Machine-learning estimates for known or invented materials (not simulated directly).

A (10-1) slab of C1 O28 Si7 Y8 [Cm, monoclinic] was studied in ML-r²SCAN, where its ionization energy equals 6.68 eV. Ba1 Ga2 O6 Si1 [C2/c, monoclinic] was studied in ML-r²SCAN, where its hole mass equals 4.1 m_e. In31 Mn3 P32 Po3 W1 [P-1, triclinic] was studied in ML-r²SCAN+rVV10, where its bulk modulus equals 64 GPa. amorphous Y0.61Si0.31Ta0.05Sr0.03O1.69 was studied in an ML model of a learned potential, where its density equals 4.60 g/cm³. Within ML-r²SCAN, Nd1 Sn1 Te3 [R3m, rhombohedral] (remark: 4f levels left out) is found to have a predicted band gap of 0.00 eV. A (20-21) slab of Al1 Bi1 Fe6 Sc4 [P63/mmc, hexagonal] was studied in ML-r²SCAN, where its surface energy equals 1.63 J/m². Within ML-r²SCAN, Ir2 Ni5 W2 [P-1, triclinic] is found to have a formation energy of -0.07 eV per atom. BaSi6 on top of SiGe(001) was studied in ML-r²SCAN with HSE06 band edges (remark: this method failed a lab check), where its electron barrier equals 0.77 eV. Within ML-r²SCAN+rVV10, Si-terminated lanthanum oxyorthosilicate (010) covered by Pt3Sn(111) (remark: this method failed a lab check) is found to have a work of separation of 0.90 J/m². a Si1−xGex (x = 0.53125)/Si0.6875Ge0.1875Sn0.125 heterostructure, coherently strained to (001)-oriented Si0.25Ge0.75 was studied in ML-HSE06+SOC (remark: this method failed a lab check), where its electron barrier from the first layer into the second equals -0.04 eV. O vacancy in ScGaCO [P63mc] was studied in ML-HSE06 (remark: further charges may be stable), where its transition level above valence band (+1/0) equals 0.72 eV. PtCoO2(11−20) covered by rhodium(001) was studied in ML-r²SCAN+rVV10 (remark: this method failed a lab check), where its work of separation equals 3.02 J/m². tin dioxide (110) covered by gold(111) was studied in ML-r²SCAN+rVV10 with HSE06 band edges, where its electron barrier equals -0.04 eV. tetragonal lead titanate (100) covered by hexagonal lanthanum(0001) was studied in ML-r²SCAN+rVV10 with HSE06 band edges (remark: this method failed a lab check), where its electron barrier equals 0.15 eV. Within ML-r²SCAN, amorphous Zr0.8Al0.13Si0.07OxNy (N/(N+O) = 0.5) (remark: a learned potential made the glass) is found to have a static dielectric constant of 25.6. P63/mmc Ho(0001) on Cmce Ga(001) was studied in ML-r²SCAN+rVV10 (remark: this method failed a lab check), where its work of separation equals 2.79 J/m².